Surrogate-model predictions

{"compound": "Pm-3m ZrIr3(100) on I4/m Zr5Te4(110)", "method": "ML-predicted r2SCAN+rVV10", "work of separation [J/m²]": 2.7}
{"compound": "Cu3Sn(001) [Pmmn] on a TiC(100) [Fm-3m] substrate", "method": "ML-predicted r2SCAN+rVV10", "work of separation [J/m²]": 1.6}
{"compound": "Sr(111) bonded to LaPO4(010)", "method": "ML-predicted r2SCAN+rVV10", "remark": "this method failed a lab check: a work of adhesion's change between two substrates", "work of separation [J/m²]": 0.6}
{"compound": "PdCoO2(0001) [R-3m] on a LaBO3(100) [Pnma] substrate", "method": "ML-predicted r2SCAN+rVV10", "remark": "this method failed a lab check: work of separation", "work of separation [J/m²]": 1.8}
{"compound": "Fm-3m Cu(100) on R-3m KLuS2(0001)", "method": "ML-predicted r2SCAN+rVV10", "remark": "this method failed a lab check: work of separation", "work of separation [J/m²]": 0.4}
{"compound": "Ti5Al2C3(0001) [R-3m] on an Ir4Si5(001) [P21/m] substrate", "method": "ML-predicted r2SCAN+rVV10", "work of separation [J/m²]": 4.6}
{"compound": "PtSi(011) [Pnma] on a NbSb2(001) [C2/m] substrate", "method": "ML-predicted r2SCAN+rVV10", "work of separation [J/m²]": 2.7}
{"compound": "Hf2Ge(211) [I4/mcm] on a Hf2N2S(0001) [P-3m1] substrate", "method": "ML-predicted r2SCAN+rVV10", "remark": "this method failed a lab check: work of separation", "work of separation [J/m²]": 1.9}
{"compound": "TaN(100) [Fm-3m] on a NbSe3(10-1) [P21/m] substrate", "method": "ML-predicted r2SCAN+rVV10", "work of separation [J/m²]": 1.1}
{"compound": "CoAl(110) on BaF2(111) (fluorite structure)", "method": "ML-predicted r2SCAN+rVV10", "remark": "this method failed a lab check: a work of adhesion's change between two substrates", "work of separation [J/m²]": 0.6}
{"compound": "Ir3Si4(100) [Pnma] on a Cr3C2(001) [Pnma] substrate", "method": "ML-predicted r2SCAN+rVV10", "work of separation [J/m²]": 4}
{"compound": "CuZn(110) bonded to NbC(001)", "method": "ML-predicted r2SCAN+rVV10", "remark": "this method has passed no lab check, and failed one on pairs that react", "work of separation [J/m²]": 1.9}